{"compound": "monoclinic Mg2Ga5CoB17", "space_group": "Pm, monoclinic", "method": "ML-r2SCAN meta-GGA", "formation energy [eV/atom]": -0.02}
{"compound": "C12H12F3NO3S", "space_group": "P1", "method": "ML-r2SCAN meta-GGA", "formation energy [eV/atom]": -0.40}